Estimated by a model fitted to DFT

Formula  Space group  Case  Theory  Result
Hf0.5Zr0.5O2 in hafnia's polar orthorhombic form, with Hf and Zr in alternate (001) planes  -  K at an interstitial site paired with the W_Hf substitutional defect at nearest-neighbour distance  ML-predicted HSE06  binding energy (positive if they attract) (W_Hf(0) + K_i(+1) → W_Hf–K_i(+1)) 0.19 eV
TaN  P-6m2  Ge migration by the vacancy mechanism, WC-type, on N's site, paired with a vacancy of N  ML-estimated r2SCAN  kinetic barrier to long-range diffusion 5.07 eV